Estimates only: a machine-learned model predicted what each named method would give, and no value below is a calculation or measurement. Some random noise has been added.

In ML-DFT-r2SCAN, the relaxed separation work (lower of the values for leaving the impurity on the film or on the substrate) associated with Cu(111) in contact with Ti-terminated Ti2SC(0001) across an interface containing 8.1 atoms of N per square nanometre (remark: not checked against measurements) is 2.3 J m⁻².
As for the TiN(001)/YTaO4(010) interface after the addition of Mg at a coverage of 1/3 ML (remark: not checked against measurements), the relaxed interfacial work of separation with ML-DFT-r2SCAN comes out at about 0.6 J m⁻².
Estimated relaxed film-substrate work of separation for an interface holding 2/3 ML of S between Rh(001) and corundum-type Ga2O3(11-20) (remark: this method failed a lab check: a work of adhesion's change between two substrates) (ML-r2SCAN+rVV10): about 0.41 J m⁻².
Evaluating the relaxed separation energy per unit area for Pt(111) on La-terminated La2SiO5(010) with 4.8 Cl atoms per square nanometre trapped beneath the film (remark: not checked against measurements) with ML-DFT-r2SCAN gives 0.44 J m⁻².
Our ML-r2SCAN+rVV10 estimate of the relaxed work of separation (cost per unit area of detaching the film, with the impurity on the more favourable face) for a layer of NiAl(110) on a substrate of ThO2(111) with an amount of S equivalent to 3/4 ML sandwiched between them (remark: this method failed a lab check: a work of adhesion's change between two substrates) is 0.7 J m⁻².
Within ML-DFT-r2SCAN, the relaxed work of separation for Cr(110) bonded to Zr-terminated SrZrO3(101) with Ti at a coverage of 0.58 ML in between (remark: not checked against measurements) comes to 2.1 J m⁻².
For the Rh(111)-on-baddeleyite-type ZrO2(-111) interface carrying 12.0 N atoms per square nanometre (remark: this method failed a lab check: a work of adhesion's change between two substrates), the relaxed separation work (lower of the values for leaving the impurity on the film or on the substrate) at the ML-r2SCAN+rVV10 level of theory is about 0.4 J m⁻².
Method: ML-DFT-r2SCAN; property: interfacial work of separation; structure: the Sn(100)/Hf-terminated SrHfO3(101) interface with 0.12 ML of O (remark: not checked against measurements); value: 0.72 J m⁻².
Next is Sb(0001) on Mo-terminated Mo3Si(001) with S impurities at 5.3e14 cm⁻² trapped beneath the film (remark: this method has passed no lab check, and failed one on pairs that react), where ML-r2SCAN+rVV10 puts the relaxed work of separation (cost per unit area of detaching the film, with the impurity on the more favourable face) at about 0.4 J m⁻².
The entry for Cu(111) in contact with SnO2(101) across an interface containing 13.5 H atoms per square nanometre (remark: this method failed a lab check: a work of adhesion's change between two substrates) records the ML-r2SCAN+rVV10 relaxed work of adhesion as about 1.2 J m⁻².
This section concerns Al(111) on MoO2(010) with Cl at an areal density of 11.2 nm^-2 between them (remark: this method has passed no lab check, and failed one on pairs that react), whose relaxed film-substrate work of separation in ML-r2SCAN+rVV10 is about 0.39 J m⁻².
ML-r2SCAN+rVV10 puts the relaxed work of separation (cost per unit area of detaching the film, with the impurity on the more favourable face) for Sc2O3(110) covered first with a sheet density of 9.5e14 O atoms per cm² and then with Au(111) (remark: this method failed a lab check: a work of adhesion's change between two substrates) at about 1.51 J m⁻².
In ML-r2SCAN+rVV10, the work of adhesion (energy per area to part the interface into relaxed surfaces, leaving the impurity where the energy is lower) associated with the Cu(111)/corundum-type Al2O3(11-20) interface with O at 12.2 atoms per nm² (remark: this method failed a lab check: a work of adhesion's change between two substrates) is about 1.3 J m⁻².
In this work, the relaxed adhesion energy (work per area to split the interface, minimized over which surface keeps the impurity) for Cu3Au(111) on IrO2(110) with Cl at an areal density of 5.0 nm^-2 where the two meet (remark: this method has passed no lab check, and failed one on pairs that react) at the ML-r2SCAN+rVV10 level is about 1.0 J m⁻².
In this work, the relaxed work of separation for the TiN(001)/WSi2(001) interface after the addition of 9.7 F atoms per square nanometre (remark: this method has passed no lab check, and failed one on pairs that react) at the ML-r2SCAN+rVV10 level is about 0.7 J m⁻².
For a system consisting of a film of Ag(111) on Mo-terminated Mo2B(001) with 13.1 atoms/nm² of N at the interface (remark: this method has passed no lab check, and failed one on pairs that react), the ML-r2SCAN+rVV10 film-substrate work of separation (including relaxation, with the impurity remaining on the surface where it is more stable) is 1.0 J m⁻².
